Estimated by a model fitted to DFT

ZrSiO4, Br_O + V_O complex in the +3 charge state, zircon-type by ML-HSE06 → migration enthalpy 2.91 eV
rock-salt MgO, Fe on the Mg site paired with a Mg vacancy [-2] by surrogate HSE06 → migration barrier 1.94 eV
quartz (SiO2) (space group P3221), substitutional Mg on the Si sublattice paired with a Be atom at an interstitial site by surrogate HSE06 → binding energy of the -2 complex 0.89 eV
bulk hexagonal BN, 1NN complex of one Ge atom in place of a host B atom with the Na_B substitutional defect by ML-estimated HSE06 (remark: shallow levels aren't counted) → ε(-1/-3) above the valence band maximum 4.84 eV
ZB GaAs, P_Ga-Sr_Ga complex by estimated HSE06 → Fermi-level-dependent binding energy at the valence band's top 0.79 eV
fluorite CaF2, C_F-Se_F complex by estimated HSE06 → binding energy (positive if they attract) (between neutral defects) 3.68 eV
zinc-blende InP, Li on In's site next to interstitial N by ML-predicted HSE06 → binding energy (positive if they attract) (Fermi level at the conduction band's bottom) 0.25 eV
SiGe, ordered as zinc blende (the real alloy is random), Au on Si's site next to Sb on Si's site by surrogate HSE06 → complex binding energy for total charge -1 0.55 eV
2H-WS2 (space group P63/mmc), extra, interstitial N atom beside a Ti_W substitution by ML-predicted HSE06 → binding energy (positive if they attract) (Ti_W(-1) + N_i(0) → Ti_W–N_i(-1)) 1.31 eV
Si-I, nearest-neighbor pair of a V_Si vacancy and Mg substituting for Si by ML-predicted HSE06 → equilibrium binding energy at the conduction band's bottom 1.55 eV
ceria (CeO2) (space group Fm-3m), Sc_Ce-Sn_Ce pair by ML-HSE06 → fixed-charge binding energy for Sc_Ce(+2) + Sn_Ce(0) → Sc_Ce–Sn_Ce(+2) 0.52 eV
beta-Ga2O3 (space group C2/m), N atom occupying an O site next to an O atom at an interstitial site by ML-HSE06 → binding energy of the pair in charge state +3 1.64 eV
wurtzite GaN, Cl interstitial and one Al atom in place of a host Ga atom side by side by surrogate HSE06 → energy released by the reaction Al_Ga(0) + Cl_i(-1) → Al_Ga–Cl_i(-1) 0.33 eV
4H-SiC, substitutional Sc on the C sublattice paired with interstitial F by ML-HSE06 (remark: shallow levels aren't counted) → ε(0/-1) − E_V 1.79 eV
m-ZrO2, Sr on Zr's site next to interstitial O by surrogate HSE06 → binding energy (positive if they attract) (Sr_Zr(-2) + O_i(0) → Sr_Zr–O_i(-2)) 0.62 eV
theta-Al2O3 (space group C2/m), Y on Al's site next to Zn on Al's site by estimated HSE06 → binding energy of the pair in charge state -1 0.08 eV
In0.5Ga0.5As, with In and Ga in alternate (001) planes (the real alloy is mostly random), complex of Ag on the In site and a Hf atom occupying an In site by estimated HSE06 (remark: shallow levels aren't counted) → 0/-1 thermodynamic level (from VBM) 0.15 eV
rhombohedral perovskite LaAlO3, interstitial Mn beside substitutional Ca on the Al sublattice by ML-predicted HSE06 (remark: shallow levels aren't counted) → transition level for +1/0 relative to the VBM 2.91 eV
hafnon, HfSiO4, Ba on Si's site next to N on O's site by ML-estimated HSE06 → pair binding energy (Ba_Si(-2) + N_O(-1) → Ba_Si–N_O(-3)) -1.43 eV
wurtzite AlN, Be on the Al sublattice directly beside Nb at a site normally held by Al by ML-predicted HSE06 → binding energy associated with Be_Al(-1) + Nb_Al(0) → Be_Al–Nb_Al(-1) 0.21 eV
monoclinic HfO2, substitutional Lu on the Hf site as a nearest neighbour of Sn occupying one Hf site by surrogate HSE06 → pair binding energy (Lu_Hf(-1) + Sn_Hf(0) → Lu_Hf–Sn_Hf(-1)) 0.06 eV
HfZrO4 (space group Pc), extra, interstitial Fe atom beside a Sr_Hf substitution, an ordered alloy by ML-HSE06 → binding energy of the -1 complex 0.65 eV
diamond (C), vanadium interstitial complexed with a N interstitial by ML-estimated HSE06 hybrid DFT → binding energy (positive = bound) for neutral pair from neutral constituents 4.69 eV
diamond-cubic Ge (space group Fd-3m), S_Ge-O_i pair by surrogate HSE06 (remark: shallow levels aren't counted) → transition level above valence band (+1/0) 0.3 eV
crystalline InGaZnO4, with Ga and Zn ordered in rows, Hf at a site normally held by Zn directly beside the Ca_Zn substitutional defect by surrogate HSE06 → binding energy when E_F lies at the conduction band's bottom 0.16 eV
beta-Si3N4, one Sn atom in place of a host Si atom as a nearest neighbour of one Hf atom in place of a host Si atom by surrogate HSE06 (remark: shallow levels aren't counted) → transition level below conduction band (0/-2) 1.79 eV
C-type Sc2O3, Mn atom at an interstitial site paired with a Mn atom at an interstitial site by ML-estimated HSE06 (remark: shallow levels aren't counted) → +2/+1 charge-state transition energy above the VBM 3.72 eV
bixbyite Y2O3, C_O-Sr_Y complex by estimated HSE06 (remark: shallow levels aren't counted) → +5/+3 level below the conduction band minimum 3.18 eV
wurtzite ZnO (space group P63mc), Ni_Zn-Fe_i pair by surrogate HSE06 (remark: shallow levels aren't counted) → transition level above valence band (+1/0) 2.43 eV
zinc-blende CdTe, Ag on Cd's site next to P on Te's site by ML-estimated HSE06 → charge-neutral pair binding energy 0.69 eV
bixbyite In2O3 (space group Ia-3), F_O-Cl_i pair by ML-HSE06 → binding energy evaluated at the host's own trapped hole's level -0.25 eV
anatase TiO2, vacancy of O next to interstitial Be by ML-estimated HSE06 (remark: shallow levels aren't counted) → +4/+2 level relative to the VBM 3.57 eV